Predictions of a model fitted to DFT for real and hypothetical materials.

BiCdS$_2$Cl [Pnma]
functional: ML-r2SCAN
electronic dielectric permittivity ε$_{el}$ (r2SCAN meta-GGA): 7.09

Zn$_3$B$_7$O$_{13}$Cl boracite(11-20) surface
functional: ML-r2SCAN
valence band maximum below the vacuum level: 7.24 eV

monolayer SnSe2 on VSe2
functional: ML-r2SCAN+rVV10
work per unit area to rigidly separate the interface: 0.25 J/m^2

CsKMg$_2$P$_2$ [P4mm]
functional: ML-r2SCAN+rVV10
remark: without LO-TO splitting
highest Γ-point phonon frequency: 327 cm^-1

Ga$_7$P$_5$Se$_3$(11-20) surface [P3m1]
functional: ML-r2SCAN+rVV10
surface energy γ: 0.85 J/m^2

CaYbSe$_2$ [R-3m]
functional: ML-HSE06
estimated energy band gap: 1.48 eV

BaO(100) (Fm-3m)/PbTiO$_3$(100) (P4mm) heterojunction
functional: ML-r2SCAN+rVV10 with HSE06 band edges
valence band step from PbTiO$_3$ to BaO: -0.47 eV

Sr$_4$As$_2$O [I4/mmm], nitrogen dopant on an oxygen site
functional: ML-r2SCAN+rVV10 with HSE06 band edges
remark: further charges may be stable
(−1/0) thermodynamic transition level above the valence band edge: 0.40 eV